| crystal | symmetry | system | theory | remark | result |
|---|---|---|---|---|---|
| Ti<sub>4</sub>SiN<sub>3</sub> | P6<sub>3</sub>/mmc, no. 194 | - | ML-r2SCAN+rVV10 | - | shear modulus of elasticity 152 GPa |
| Y<sub>2</sub>GeRuO<sub>8</sub> | P3, no. 143 | - | ML-r2SCAN meta-GGA | - | high-frequency dielectric constant ε<sub>∞</sub> 5.52 |
| CrGe2H16C14O4 | P-1 | - | ML-HSE06 hybrid DFT | - | estimated energy gap 4.11 eV |
| CuAu(101) on WO3(−101) (monoclinic tungsten trioxide structure) | - | - | ML-r2SCAN+rVV10 with HSE06 band edges | - | n-type SBH 0.06 eV |
| Ca<sub>3</sub>Al<sub>2</sub>As<sub>4</sub>(111) surface | C2/c, no. 15 | from the bulk band edges | ML-r2SCAN meta-GGA | - | VBM depth below vacuum 3.88 eV |
| KTlCrAsO<sub>4</sub> | P6<sub>3</sub>/mmc, no. 194 | - | ML-r2SCAN+U | - | E<sub>form</sub> -1.68 eV per atom |
| amorphous 50.4Nb<sub>2</sub>O<sub>5</sub>·49.6TeO<sub>2</sub> | - | - | ML-r2SCAN+rVV10 | a learned potential made the glass | ΔE<sub>f</sub> -2.32 eV per atom |
| Ca2MgZr12O15 | I4/m | - | ML-r2SCAN, quasi-harmonic to first order | - | average linear CTE at 300 K (r2SCAN) 7.6 ppm/°C |